# Neural-network predictions (not first-principles results)

[ML-r2SCAN+rVV10] InGe (indium germanide) in No. 62, (0 0 1) face: surface energy σ = 0.7 J/m²
[ML-DFT (r2SCAN)] Rb2ZnF4 (rubidium zinc fluoride) in No. 139, (2 1 3) face: surface energy σ = 0.4 J/m²
[ML-DFT (r2SCAN)] (3 1 0) intermetallic Na2MgBi surface in No. 63: surface energy σ = 0.4 J/m²
[ML-DFT (r2SCAN)] (0 1 0) In32Te15S31Cl2 surface in No. 8: surface energy σ = 0.4 J/m²
[ML-DFT (PBEsol)] Ta3InSb5 in C2, (20-1) surface: surface energy σ = 0.8 J/m²
[ML-r2SCAN+rVV10] Ni2RhSe6 in C2/m, (20-1) surface: surface energy σ = 0.4 J/m²
[ML-DFT (r2SCAN)] CaCoN (calcium cobalt nitride) in No. 131, (1 1 2) face: surface energy σ = 1.5 J/m²
[ML-DFT (r2SCAN)] YGaS3 (yttrium gallium sulfide) in No. 9, (0 1 0) face: surface energy σ = 0.5 J/m²
[ML-DFT (r2SCAN)] (1 1 0) intermetallic Ca24Al7Pt surface in No. 221: surface energy σ = 0.6 J/m²
[ML-DFT (r2SCAN)] Dy5Hg2Cu in I4/mcm, (100) surface: surface energy σ = 1.1 J/m²
[ML-r2SCAN+rVV10] (1 0 1) Sc3Lu3K4Se6S9 surface in No. 62: surface energy σ = 0.6 J/m²
[ML-DFT (r2SCAN)] Cs6PbMgSc4S12 in P-1, (111) surface: surface energy σ = 0.3 J/m²
[ML-DFT (r2SCAN)] (0001) intermetallic Hf2ZrFe9 surface in No. 166: surface energy σ = 2.5 J/m²
[ML-r2SCAN+rVV10] (01-13) Y3N2Cu surface in No. 164: surface energy σ = 1.3 J/m²
[ML-DFT (r2SCAN)] (01-12) Ca2SeF2 surface in No. 164: surface energy σ = 0.5 J/m²
[ML-DFT (r2SCAN)] LiBTe2O8 in P-4, (110) surface: surface energy σ = 0.7 J/m²